# Output of a DFT surrogate for known or invented materials (not calculations)

ML-r2SCANh run on LiGe2As3 [Cmc21] finished: static dielectric constant ε0 = 12
ML-r2SCAN meta-GGA run on Y3ONS2 [C2/m] (remark: without LO-TO splitting) finished: maximum zone-center phonon frequency (no LO-TO splitting) = 626 1/cm
ML-r2SCAN meta-GGA run on La6Si4Ni4Pt3Au3 [Cmm2] finished: bulk modulus K = 103 GPa
ML-r2SCAN+rVV10 run on C3H7N3O5 [C2/c] finished: effective mass of holes = 9 mₑ
ML-r2SCAN meta-GGA run on BaHTe [R3m] (remark: without LO-TO splitting) finished: maximum zone-center phonon frequency (no LO-TO splitting) = 1659 1/cm
ML-r2SCAN+rVV10 with HSE06 band edges run on Fm-3m Pt(111) on Pm-3m YF3(110), fit 2 (remark: this method failed a lab check) finished: n-SBH = 4.2 eV
ML-r2SCAN meta-GGA run on Pd6PtAu5 [Cmmm], neutral platinum vacancy, Pt-rich finished: defect formation enthalpy ΔHf = 0.9 eV
ML-HSE06 with spin-orbit coupling run on LaAlTeO6 [P312] finished: estimated electronic band gap = 5.5 eV
ML-r2SCAN meta-GGA run on MgAg2TeSe4 [Fmmm] finished: estimated electronic band gap = 0.0 eV
ML-HSE06 hybrid DFT run on Li4ZrU3Ga4Br24 [P-1] finished: estimated electronic band gap = 1.9 eV
ML-r2SCAN meta-GGA run on SrZn2Sc2 [I4/mmm] finished: bulk resistivity at room temperature = 49 μΩ cm
an ML model of the study of adsorption in HSE06+D4 (starting from r2SCAN+rVV10's structures) run on Ca3Pb(111) surface [Pm-3m] finished: hydrogen adsorption energy E_ads at the HSE06-D4 level = -0.9 eV
ML-r2SCAN with HSE06's shift run on amorphous Si54B46 oxynitride with 22% N (remark: a learned potential made the glass; this method failed a lab check) finished: estimated band gap energy by the Tauc method = 5.7 eV
ML-r2SCAN+U run on Cs2V4O9 [P42/m] finished: shear modulus = 20 GPa
ML-r2SCAN+rVV10 run on La(111)/VC(001) (remark: this method failed a lab check) finished: interfacial work of separation = 2.6 J/m2
ML-r2SCAN+rVV10 run on ordered Sr0.5Ca0.5As [P-62m] finished: effective mass of holes = 0.6 mₑ
ML-r2SCAN meta-GGA run on GdCoSi2 [Amm2] finished: bulk modulus K = 125 GPa
ML-r2SCAN+rVV10 run on Sn–Ta–Ge glass (22 at.% Sn, 20 at.% Ta and 58 at.% Ge) (remark: a learned potential made the glass) finished: gravimetric density = 8.0 g cm⁻³
ML-r2SCAN meta-GGA run on Li5Al15Te6As10S4 [P-1] (remark: without LO-TO splitting) finished: maximum zone-center phonon frequency (no LO-TO splitting) = 488 1/cm
ML-r2SCAN+rVV10 run on Ag–Si–P–Se glass (46 at.% Ag, 13 at.% Si, 12 at.% P and 29 at.% Se) (remark: a learned potential made the glass) finished: formation energy = 0.0 eV/atom
ML-r2SCAN meta-GGA run on CaHg3Te4 [P-43m], at 300 K finished: isotopically pure lattice thermal conductivity = 0.3 W/(m K)
ML-r2SCAN+rVV10 run on Li2Rh2US6 [C2/m], Li/Rh site exchange, charge: 0 finished: site-exchange energy for two neighboring atoms = 1.0 eV
ML-r2SCAN meta-GGA run on Ni–Al–P glass (79 at.% Ni, 4 at.% Al and 17 at.% P) (remark: a learned potential made the glass) finished: gravimetric density = 8.1 g cm⁻³
ML-r2SCAN meta-GGA run on Sr solute in Pt at 600 K finished: free energy change per solute atom on segregation from the bulk to grain boundaries = -1.5 eV
ML-HSE06 hybrid DFT run on Sr2(BO3)Cl [P-3m1] finished: estimated electronic band gap = 5.3 eV
ML-r2SCAN meta-GGA run on Tb3Pt2Ga9 [Immm], neutral terbium vacancy, Tb-rich finished: defect formation enthalpy ΔHf = 3.2 eV
ML-r2SCAN meta-GGA run on Co4GaGe3 [Ccc2] finished: shear modulus = 87 GPa
ML-r2SCAN+D3 run on Ga–Ge–Si–Te–S glass (20 at.% Ga, 15 at.% Ge, 3 at.% Si, 53 at.% Te and 9 at.% S) (remark: a learned potential made the glass) finished: formation energy = -0.2 eV/atom
ML-r2SCAN+rVV10 with HSE06 band edges run on Ce(111)/SrF2(111) finished: n-SBH = 1.9 eV
ML-r2SCAN meta-GGA run on amorphous Ti74Ga26 (remark: a learned potential made the glass; the modulus is about 15% above a fully relaxed glass's) finished: Young's modulus = 110 GPa
ML-r2SCAN with HSE06's shift run on Si0.57Ta0.28Li0.15Ox glass (remark: a learned potential made the glass; this method failed a lab check) finished: estimated band gap energy by the Tauc method = 5.2 eV
ML-r2SCAN+rVV10 run on Pb0.6Bi0.4Ox glass (remark: a learned potential made the glass) finished: formation energy = -1.2 eV/atom